Task: estimate the ML-DFT-r2SCAN result for SrSe4P3 (#123).
Answer: phonon-limited resistivity at 300 K 62 μΩ cm

Q: What does ML-r2SCAN with HSE06's shift give for amorphous Si0.57Sr0.43O1.57 (remark: a learned potential made the glass; this method failed a lab check)?
A: The predicted Tauc gap is 6.05 eV.

Q: What does ML-r2SCAN+rVV10 give for the rock salt-structured MgO(001)–CoAl(110) interface (remark: this method failed a lab check)?
A: The work of separation is 0.69 J/m².

Task: estimate the ML-DFT-r2SCAN result for CaSnP2O8 (C2/m) (remark: without LO-TO splitting).
Answer: highest zone-center phonon frequency 1212 cm-1